Properties predicted by machine learning for possibly hypothetical materials (not simulated directly):

BiAg2YSe4 (space group #10) / ML-r2SCAN / electron band mass 0.242 m_e
FeSr2BiF8 (space group #10) / ML-r2SCAN+U / electron band mass 1.50 m_e
Fe3B2O6 (space group #58) / ML-r2SCAN / electron band mass 1.42 m_e
Ag2CaSBr2 (space group Cmc21) / ML-r2SCAN+rVV10 / electron band mass 0.34 m_e
InAsS4 (space group I-4) / ML-HSE06 with spin-orbit coupling where it matters, over all directions / electron band mass 0.78 m_e
TaCu5O6 (space group #12) / ML-r2SCAN+U / electron band mass 1.93 m_e
Tl4Mg3PrLi3F22 (space group #2) / ML-r2SCAN / electron band mass 1.64 m_e
GaAuSiF6 (space group #2) / ML-r2SCAN / electron band mass 0.79 m_e
InCdNaCl6 (space group #163) / ML-r2SCAN+rVV10 / electron band mass 0.64 m_e
Tl3Y3La2B8O24 (space group #4) / ML-r2SCAN / electron band mass 0.83 m_e
CuMgS2O8F4 (space group #167) / ML-r2SCAN+rVV10 / electron band mass 14.7 m_e
Na2MoCO7P (space group #4) / ML-r2SCAN+U / electron band mass 13.2 m_e